Machine-learning estimates, not calculations

{"compound": "YB₆(110) (Pm3̄m)/PtSb(101̄0) (P6₃/mmc) interface", "method": "estimated r2SCAN+rVV10", "interfacial work of separation [J m⁻²]": 1.9}
{"compound": "SrSi₆N₈(010) (Imm2)/LaCuOSe(101) (P4/nmm) interface", "method": "estimated r2SCAN+rVV10", "interfacial work of separation [J m⁻²]": 1.6}
{"compound": "Immm CsS(010) on P63/mmc Li3As(10-10)", "method": "estimated r2SCAN+rVV10", "interfacial work of separation [J m⁻²]": 0.4}
{"compound": "YCuS₂(100) (Pnma)/RbLaO₂(0001) (R3̄m) interface", "method": "estimated r2SCAN+rVV10", "interfacial work of separation [J m⁻²]": 0.3}
{"compound": "In(110) (I4/mmm)/BaBr₂(100) (Pnma) interface", "method": "estimated r2SCAN+rVV10", "remark": "this method failed a lab check: work of separation", "interfacial work of separation [J m⁻²]": 0.3}
{"compound": "P-6m2 LiPd(10-11) on Fm-3m Cu(100)", "method": "estimated r2SCAN+rVV10", "interfacial work of separation [J m⁻²]": 2.7}
{"compound": "Fm-3m PtIn2(110) on R-3m CdCN2(01-12)", "method": "estimated r2SCAN+rVV10", "remark": "this method failed a lab check: work of separation", "interfacial work of separation [J m⁻²]": 0.7}
{"compound": "PbF₂(111) (Fm3̄m)/CdCN₂(011̄2) (R3̄m) interface", "method": "estimated r2SCAN+rVV10", "interfacial work of separation [J m⁻²]": 0.6}
{"compound": "Cmcm ScSi(010) on Cmcm ZrTe5(010)", "method": "estimated r2SCAN+rVV10", "interfacial work of separation [J m⁻²]": 1.1}
{"compound": "Cd(0001) deposited on Ti-ended Ti₂GaC(0001)", "method": "estimated r2SCAN+rVV10", "remark": "this method has passed no lab check, and failed one on pairs that react", "interfacial work of separation [J m⁻²]": 3.1}
{"compound": "ZrH₂(112) (I4/mmm)/Co₂MnSi(110) (Fm3̄m) interface", "method": "estimated r2SCAN+rVV10", "interfacial work of separation [J m⁻²]": 2.8}
{"compound": "Pm-3m TmIn3(100) on C2/m Y2Si2O7(110)", "method": "estimated r2SCAN+rVV10", "remark": "this method failed a lab check: work of separation", "interfacial work of separation [J m⁻²]": 1.1}
{"compound": "Fm-3m Al(110) on P63/m AcCl3(10-10)", "method": "estimated r2SCAN+rVV10", "remark": "this method failed a lab check: work of separation", "interfacial work of separation [J m⁻²]": 0.2}
{"compound": "VP(101̄0) (P6₃/mmc)/K₂UO₄(001) (I4/mmm) interface", "method": "estimated r2SCAN+rVV10", "remark": "this method failed a lab check: work of separation", "interfacial work of separation [J m⁻²]": 0.3}
{"compound": "NiAl(110) deposited on corundum-structured Al₂O₃(112̄0)", "method": "estimated r2SCAN+rVV10", "remark": "this method failed a lab check: a work of adhesion's change between two substrates", "interfacial work of separation [J m⁻²]": 1.8}
{"compound": "Pt(100) (Fm3̄m)/Hf₃Ge₂(111) (P4/mbm) interface", "method": "estimated r2SCAN+rVV10", "interfacial work of separation [J m⁻²]": 5.7}
{"compound": "Mg(0001) (P6₃/mmc)/SiO₂(110) (I4̄2d) interface", "method": "estimated r2SCAN+rVV10", "remark": "this method failed a lab check: work of separation", "interfacial work of separation [J m⁻²]": 1.8}
{"compound": "R-3m Bi(01-12) on C2/c ZnSiO3(110)", "method": "estimated r2SCAN+rVV10", "remark": "this method failed a lab check: work of separation", "interfacial work of separation [J m⁻²]": 0.4}
{"compound": "Ga₄GeO₈(201̄) (C2/m)/SnSe(010) (Cmcm) interface", "method": "estimated r2SCAN+rVV10", "interfacial work of separation [J m⁻²]": 0.4}
{"compound": "Pm-3m HoRh(100) on Pnma TiSi(110)", "method": "estimated r2SCAN+rVV10", "interfacial work of separation [J m⁻²]": 4.1}
{"compound": "Ta₂C(011̄1) (P3̄m1)/RuO₂(110) (P4₂/mnm) interface", "method": "estimated r2SCAN+rVV10", "interfacial work of separation [J m⁻²]": 3.7}
{"compound": "CuSe₂(101) (Pnnm)/NiSi(111) (Pnma) interface", "method": "estimated r2SCAN+rVV10", "interfacial work of separation [J m⁻²]": 1.8}
{"compound": "P63/mmc V2GaC(10-10) on F-43m GaSb(100)", "method": "estimated r2SCAN+rVV10", "remark": "this method failed a lab check: work of separation", "interfacial work of separation [J m⁻²]": 1.4}
{"compound": "Ga(010) on VC(110) (rock salt structure)", "method": "estimated r2SCAN+rVV10", "remark": "this method has passed no lab check, and failed one on pairs that react", "interfacial work of separation [J m⁻²]": 3}
{"compound": "WSi₂(001) (I4/mmm)/HfB₂(0001) (P6/mmm) interface", "method": "estimated r2SCAN+rVV10", "interfacial work of separation [J m⁻²]": 5}
{"compound": "TiSe₂(0001) (P3̄m1)/Cu(110) (Fm3̄m) interface", "method": "estimated r2SCAN+rVV10", "interfacial work of separation [J m⁻²]": 1.4}
{"compound": "P63/mmc Zr2InN(0001) on Pm-3m TmIn3(111)", "method": "estimated r2SCAN+rVV10", "interfacial work of separation [J m⁻²]": 3.1}
{"compound": "Pt₂B(0001) (P6₃/mmc)/GdAlO₃(100) (Pnma) interface", "method": "estimated r2SCAN+rVV10", "remark": "this method failed a lab check: work of separation", "interfacial work of separation [J m⁻²]": 1.9}
{"compound": "TiSb₂(101) (I4/mcm)/MoS₂(0001) (P6₃/mmc) interface", "method": "estimated r2SCAN+rVV10", "remark": "this method failed a lab check: work of separation", "interfacial work of separation [J m⁻²]": 0.4}
{"compound": "NbAs(001) (I4₁md)/YB₄(001) (P4/mbm) interface", "method": "estimated r2SCAN+rVV10", "interfacial work of separation [J m⁻²]": 4}
{"compound": "TmIn₃(100) (Pm3̄m)/TaB(111) (Cmcm) interface", "method": "estimated r2SCAN+rVV10", "interfacial work of separation [J m⁻²]": 2.9}
{"compound": "InBi(001) (P4/nmm)/Nb(100) (Im3̄m) interface", "method": "estimated r2SCAN+rVV10", "interfacial work of separation [J m⁻²]": 2.6}